Please note that all values here are machine-learned estimates of the indicated method's results, not actual calculations or measurements. Some random noise has been added.

This section concerns one Ba atom in place of a host Ge atom directly beside Cu substituting for Ge in germanium (remark: all defects neutral), whose defect-defect binding energy in ML-HSE06 is 1.9 eV.
For a system consisting of Bi(0001) on baddeleyite-type ZrO2(001) with F at 12.1 atoms per nm² between them (remark: this method failed a lab check: a work of adhesion's change between two substrates), the ML-r2SCAN+rVV10 relaxed separation work is 1.3 J/m².
With the ML-HSE06 functional, the binding energy (neutral pair relative to its separate neutral parts, positive if bound) for the first-neighbour pair formed by a single Al interstitial and Cl substituting for O in bixbyite Sc2O3 works out to about -1.3 eV.
Using ML-r2SCAN, we find that the interface segregation energy (lowest-energy interface site minus semiconductor bulk site) for an interface between YB12 (relaxed from COD 2310102) and SiGe(110) containing a single Mn interstitial (remark: an idealized interface) is -2.2 eV.
Estimated stepwise interstitial binding energy for a single Li interstitial bound to the Bi2V cluster in silicon (remark: all defects neutral) (ML-HSE06): 1.35 eV.
This section concerns the Cl_i defect at the junction of Yb3Ge5 and Si(111) (remark: an idealized interface), whose interface segregation energy in ML-r2SCAN is -4.00 eV.
Based on ML-r2SCAN, the impurity-modified work of separation for TiN(001) deposited over Cl at a coverage of 1/2 ML on NiGe(111) (MnP structure) (remark: not checked against measurements) is estimated at 0.75 J/m2.
For one Ag atom in an interstitial position and the Au interstitial in adjacent positions in the Ge lattice, the ML-HSE06 binding energy (separated minus paired, all defects neutral) is 1.46 eV.
